Surrogate-model predictions for possibly hypothetical materials

compound & symmetry & case & theory & remark & result \\
\hline
C6H8I4N4Pb & C2/c, #15 & S substituting for C & an ML model of the study of a defect (r²SCAN, against HSE06's band edges) & further charges may be stable & defect formation enthalpy at mid-gap E_F under the growth conditions most favourable to the defect 1.38 eV \\
GaInO3 & P6_3/mmc, #194 & Ga monovacancy & ML-r²SCAN with HSE06 band edges & further charges may be stable & E(0/+) - E_VBM 1.49 eV \\
TiV2AuN & P4/mmm & - & ML-r²SCAN & - & shear modulus μ 115 GPa \\
a-Ti17.7Ge15.7O66.7 & - & - & ML-HSE & a learned potential made the glass & estimated band gap including tail states 4.28 eV \\
Nb12Ti6Zr2HfLa3 & P4/nmm, #129 & - & ML-r²SCAN & - & estimated band-gap energy 0.00 eV \\
ordered Nb0.25Ta0.75B2 & P6/mmm, #191 & - & ML-r²SCAN, quasi-harmonic to first order & - & mean linear thermal expansion coefficient at 300 K from r2SCAN 6.5 10⁻⁶/K \\
monolayer WSi2N4 on NbN(100) & - & - & ML-r²SCAN+rVV10 & - & unrelaxed work of adhesion 0.57 J m-2 \\
Li2PbO3 & Pmna & - & ML-r²SCAN & - & shear modulus μ 43.7 GPa \\
VSc2ZnO6 & P1, #1 & - & ML-r²SCAN+U & - & K_0 172 GPa \\
Zn0.875Cd0.0625Mg0.0625Se/In0.25Ga0.75As0.75P0.25 on GaAs(110) & - & - & ML-HSE06 + SOC & this method failed a lab check & E_c(In0.25Ga0.75As0.75P0.25) - E_c(Zn0.875Cd0.0625Mg0.0625Se) -0.10 eV \\
La2PtAuN2 & Fm-3m & - & ML-r²SCAN+rVV10 & - & shear modulus μ 42.9 GPa \\
amorphous Y42La30Fe28 oxide & - & - & ML-r²SCAN & a learned potential made the glass & low-frequency dielectric constant 20.1 \\
LuNbO4 & P2/c & Lu migration by the vacancy mechanism, charge: 3, path: the easiest & ML-HSE06 on a learned potential's paths & - & E_mig 2.58 eV \\
a-GeSiTeSe (atomic ratio Ge:Si:Te:Se = 30:10:48:12) & - & - & ML-r²SCAN+D3 & a learned potential made the glass & estimated band gap excluding tail states 1.10 eV \\
Zn2SiGeH4O8 & P21 & - & ML-HSE & - & estimated band-gap energy 5.39 eV \\
spinel Ga2CoO4 & - & - & ML-HSE06, on the structure from r²SCAN+U & - & electronic contribution to the dielectric constant 3.80 \\
interface between Ba3Au and a-SiO2 & - & - & ML-r²SCAN & a learned potential made the glass; this method failed a lab check & effective workfunction Φ_eff 2.82 eV \\
GeS2 & Ibam, #72 & Cl substituting for S & ML-DD-RSH-CAM & further charges may be stable & E(0/+) - E_VBM 2.27 eV \\
MnZn2Te3 (010) surface & Cc, #9 & from the bulk band edges & ML-r²SCAN+rVV10 & - & ionization energy 5.51 eV \\
a-Zn–Al–O–N (50.7 at.% Zn, 2.7 at.% Al, 30.3 at.% O and 16.3 at.% N) & - & - & ML-r²SCAN with HSE06's shift & a learned potential made the glass; this method failed a lab check & estimated Tauc gap 1.94 eV \\
CrAgSrSe3 & P2_1/m, #11 & - & ML-r²SCAN & - & conduction-band effective mass 1.65 mₑ \\
I-42d CuPN2 (100) with an Im-3m Cr (110) overlayer, coincidence cell 2 & - & - & ML-r²SCAN+rVV10 with HSE06 band edges & this method failed a lab check & n-type barrier height 2.07 eV \\
AgAu (211) surface & Pm-3m, #221 & - & ML-r²SCAN & - & vacuum work function 4.66 eV \\
Rb3NiCO7Ta & P2_1/m, #11 & - & ML-r²SCAN+U and HSE06 & - & ε(0) 7.9 \\